rhombohedral cesium scandium selenide (CsScSe2) (R-3m)
functional: ML-r²SCAN+rVV10
E_CB2 − E_CB1: 1.35 eV

Tl4MgBr6 (Im-3m)
functional: ML-HSE06
estimated SOC-corrected band gap: 2.93 eV

orthorhombic CaZnNi3SnPt9 (Immm)
functional: ML-r2SCAN
dielectric loss factor ε″ at 633 nm wavelength: 24.9

triclinic intermetallic Zr2Ga13 (P-1)
functional: ML-r2SCAN
Fermi velocity vF (rms): 6.49 ×10⁵ m/s